Rough figures, taken from calculations and perturbed at random

approximate HSE06 gives Sc at an Al site paired with substitutional Ti on the Al sublattice in wurtzite AlN a ε(0/-1) measured down from the conduction band edge of 0.16 eV.